Neural-network predictions for known or invented materials:

Within ML-r²SCAN, PmNdZr2Cu2Se4S4 (space group P-4m2) (remark: without LO-TO splitting) is found to have a maximum zone-center phonon frequency (no LO-TO splitting) of 333 cm^-1.
ScTaGeO6 (space group C2/c, #15) was studied in ML-r²SCAN+U (remark: without LO-TO splitting), where its maximum zone-center phonon frequency (no LO-TO splitting) equals 804 cm^-1.